Values estimated by a neural network.

crystal & space group & method & hole mass [m_e] \\
\hline
MnF3 & P-1 & ML-r²SCAN+U & 2.3 \\
SnAs2O7 & P-1 & ML-r2SCAN meta-GGA & 9 \\
ZnHgTe2 & Cm & ML-r²SCAN+rVV10 & 0.4 \\
orthorhombic CaCeTiO$_5$ & P2$_1$2$_1$2 & ML-r2SCAN meta-GGA & 4 \\
monoclinic Y$_4$Si$_3$S$_{12}$ & P2$_1$/c & ML-r2SCAN meta-GGA & 4 \\
monoclinic V$_2$PtRuAs$_2$ & Pm & ML-r2SCAN meta-GGA & 1.2 \\
rhombohedral RbMg$_2$FeF$_8$ & R-3m & ML-r2SCAN meta-GGA & 18 \\
CsCdPdF6 & Imma & ML-r2SCAN meta-GGA & 1.8 \\
Cr14H14CdCl2N2O & P-1 & ML-r²SCAN+rVV10 & 12 \\
orthorhombic Rb$_2$GeAs$_2$ & Ibam & ML-r²SCAN+rVV10 & 1.0 \\
Rb3Si2BrCl2O4 & P42/m & ML-r²SCAN+rVV10 & 6 \\
orthorhombic Cs$_2$CaCuCl$_5$ & Cmc2$_1$ & ML-r²SCAN+rVV10 & 8 \\
tetragonal AuF & I4$_1$/amd & ML-r2SCAN meta-GGA & 1.0 \\
monoclinic KCoScCl$_6$ & C2 & ML-r²SCAN+U+rVV10 & 8 \\
orthorhombic NaMnO$_4$ & Cmcm & ML-r2SCAN meta-GGA & 4 \\
monoclinic Sr$_3$(BO$_3$)$_2$ & C2/m & ML-r2SCAN meta-GGA & 2.1 \\